Predictions of a model fitted to DFT for real and hypothetical materials.

ML-r2SCAN+rVV10 gives the Te_Lu + Lu_Te antisite pair in LuCoTe (F-43m) (charge: 0) an E_f (close antisite pair) of 5.39 eV.
ML-DFT-r2SCAN gives the As_Bi + Bi_As antisite pair in BiAsO4 (I41/a) (charge: 0) an E_f (close antisite pair) of 4.60 eV.
ML-DFT-r2SCAN gives Al and Ge on each other's sites in ZnAl2Ge2O7F2 (Pnma) (charge: 0) an E_f (close antisite pair) of 0.87 eV.
ML-r2SCAN+rVV10 predicts that the Ce_Ho + Ho_Ce antisite pair in Na3CeHo2S6 (C2/m) (charge: 0) has an E_f (close antisite pair) of 0.22 eV.
ML-DFT-r2SCAN predicts that the Ba_Ta + Ta_Ba antisite pair in Ba5Ta4O15 (P-3m1) (charge: 0) has an E_f (close antisite pair) of 5.41 eV.
ML-DFT-r2SCAN predicts that the Ga_Pd + Pd_Ga antisite pair in YPdGa (Pnma) (charge: 0) has an E_f (close antisite pair) of 0.72 eV.
ML-DFT-r2SCAN gives the Ag_Au + Au_Ag antisite pair in BaGa2Ag6PdAu8 (Pca21) (charge: 0) an E_f (close antisite pair) of -0.09 eV.
ML-DFT-r2SCAN predicts that the Ge_Co + Co_Ge antisite pair in ScCoGe (P-62m) (charge: 0) has an E_f (close antisite pair) of 2.00 eV.
ML-DFT-r2SCAN gives the Ni_Rh + Rh_Ni antisite pair in NiRh2Se2 (Ibam) (charge: 0) an E_f (close antisite pair) of 0.50 eV.
ML-DFT-r2SCAN predicts that Ag and Cr on each other's sites in AgInCr4Se8 (F-43m) (charge: 0) has an E_f (close antisite pair) of 1.64 eV.
ML-DFT-r2SCAN predicts that the Al_Sr + Sr_Al antisite pair in Sr3Al2S6 (I4/mmm) (charge: 0) has an E_f (close antisite pair) of 3.13 eV.
ML-DFT-r2SCAN predicts that the Si_Hf + Hf_Si antisite pair in CaHfSi3O9 (P-6c2) (charge: 0) has an E_f (close antisite pair) of 3.01 eV.
ML-DFT-r2SCAN gives the Ga_Zn + Zn_Ga antisite pair in SbZn2Ga2 (I4/mmm) (charge: 0) an E_f (close antisite pair) of 0.15 eV.
ML-DFT-r2SCAN predicts that the Ag_In + In_Ag antisite pair in AgZnIn3 (P21/m) (charge: 0) has an E_f (close antisite pair) of 0.19 eV.
ML-r2SCAN+U predicts that the Zn_Pd + Pd_Zn antisite pair in ZnPdF6 (R-3) (charge: 0) has an E_f (close antisite pair) of 2.14 eV.
ML-DFT-r2SCAN gives the Cr_Se + Se_Cr antisite pair in CrSe2 (Pnnm) (charge: 0) an E_f (close antisite pair) of 4.86 eV.
ML-DFT-r2SCAN gives Ni and Si on each other's sites in NiSi (P213) (charge: 0) an E_f (close antisite pair) of 1.53 eV.
ML-DFT-r2SCAN gives the B_Ir + Ir_B antisite pair in YIr3B4 (P63/m) (charge: 0) an E_f (close antisite pair) of 2.98 eV.
ML-DFT-r2SCAN predicts that the Y_Ge + Ge_Y antisite pair in YGe (Cmcm) (charge: 0) has an E_f (close antisite pair) of 5.16 eV.
ML-DFT-r2SCAN predicts that Sr/V site exchange in SrV2O6 (Pnma) (charge: 0) has an E_f (close antisite pair) of 4.57 eV.
ML-DFT-r2SCAN predicts that the Ag_Ca + Ca_Ag antisite pair in CaAgAs (P-62m) (charge: 0) has an E_f (close antisite pair) of 1.89 eV.
ML-r2SCAN+rVV10 predicts that the Te_Se + Se_Te antisite pair in ordered GeSe0.5Te0.5 (Pmc21) (charge: 0) has an E_f (close antisite pair) of -0.01 eV.
ML-DFT-r2SCAN gives the Rh_Sn + Sn_Rh antisite pair in RhSn4 (P3121) (charge: 0) an E_f (close antisite pair) of 2.40 eV.
ML-r2SCAN+rVV10 gives the Ba_Ni + Ni_Ba antisite pair in BaNiSnSe2S2 (P4/nbm) (charge: 0) an E_f (close antisite pair) of 3.06 eV.
ML-DFT-r2SCAN gives the Pr_Nb + Nb_Pr antisite pair in Pr3NbO7 (C2221) (charge: 0) an E_f (close antisite pair) of 2.01 eV.
ML-DFT-r2SCAN predicts that the Al_B + B_Al antisite pair in BAlN2 (Pmc21) (charge: 0) has an E_f (close antisite pair) of 0.05 eV.
ML-DFT-r2SCAN predicts that the Co_Si + Si_Co antisite pair in Co3Si (I4/mcm) (charge: 0) has an E_f (close antisite pair) of 0.66 eV.
ML-DFT-r2SCAN gives the O_Sc + Sc_O antisite pair in Sc3O4 (I4/mmm) (charge: 0) an E_f (close antisite pair) of 7.98 eV.
ML-DFT-r2SCAN gives O and Ni on each other's sites in NiO (Pnma) (charge: 0) an E_f (close antisite pair) of 8.71 eV.
ML-DFT-r2SCAN gives the Al_W + W_Al antisite pair in Al6WO12 (R-3) (charge: 0) an E_f (close antisite pair) of 1.83 eV.
ML-DFT-r2SCAN predicts that the Pd_Te + Te_Pd antisite pair in Te3Pd2 (P21) (charge: 0) has an E_f (close antisite pair) of 1.95 eV.
ML-r2SCAN+rVV10 predicts that the Pu_Ru + Ru_Pu antisite pair in PuRuF7 (P21/c) (charge: 0) has an E_f (close antisite pair) of 2.16 eV.